Task: estimate the ML-HSE06 result for the (013) face of monoclinic magnesium indium scandium telluride MgInScTe<sub>4</sub> (P2/m) (from the bulk band edges).
Answer: ionization energy 5.43 eV

Task: estimate the ML-HSE06 result for the (10-2) surface of RbHSeO4 (P21/c) (from the bulk band edges).
Answer: ionization energy 8.34 eV

Task: estimate the ML-HSE06 result for the (101) face of tetragonal zirconium tin oxide ZrSnO<sub>4</sub> (I4<sub>1</sub>/a) (from the bulk band edges).
Answer: ionization energy 7.69 eV

Q: What does ML-r2SCAN give for the (100) face of orthorhombic cesium bismuth selenide Cs<sub>3</sub>BiSe<sub>4</sub> (Pmn2<sub>1</sub>) (from the bulk band edges)?
A: The ionization energy is 4.39 eV.

Q: What does ML-HSE06 give for the (031) face of monoclinic Be<sub>8</sub>S<sub>3</sub>Se<sub>7</sub>Zn<sub>2</sub> (P2) (from the bulk band edges)?
A: The ionization energy is 6.44 eV.

Task: estimate the ML-HSE06 result for the (001) face of triclinic barium lead americium oxide Ba<sub>2</sub>PbAmO<sub>6</sub> (P-1) (from the bulk band edges).
Answer: ionization energy 4.21 eV

Task: estimate the ML-r2SCAN result for the (1-11) surface of PdZr7O16 (P1) (from the bulk band edges).
Answer: ionization energy 6.77 eV

Task: estimate the ML-r2SCAN result for the (001) face of orthorhombic barium platinum sulfide Ba<sub>4</sub>PtS<sub>3</sub> (Cmcm) (from the bulk band edges).
Answer: ionization energy 3.51 eV

Task: estimate the ML-r2SCAN+rVV10 result for the (100) face of tetragonal Cd<sub>5</sub>S<sub>4</sub>Te (I-4m2) (from the bulk band edges).
Answer: ionization energy 5.63 eV

Q: What does ML-r2SCAN give for the (001) face of orthorhombic F<sub>10</sub>KPtRhZn (Imma) (from the bulk band edges)?
A: The ionization energy is 6.96 eV.

Task: estimate the ML-r2SCAN result for the Ga2NdSi2GeN7 (110) surface (P1, No. 1) (from the bulk band edges) (remark: 4f levels left out).
Answer: ionization energy 5.18 eV

Task: estimate the ML-HSE06 result for the (100) surface of NaLaHfO4 (P4/nmm) (from the bulk band edges).
Answer: ionization energy 5.54 eV